# Values estimated by a neural network for known or invented materials (not calculations)

Task: estimate the ML-r2SCAN result for W4Bi2Se5O3Br3Cl3 in C2.
Answer: crystal density 6.7 g/cm3